tungsten mononitride (10-10)/zinc tin arsenide (100)
functional: ML-r2SCAN+rVV10
remark: this method failed a lab check
work of separation: 0.60 J/m²

hexaindium heptasulfide (101)/magnesium fluoride (110)
functional: ML-r2SCAN+rVV10
remark: this method failed a lab check
work of separation: 0.41 J/m²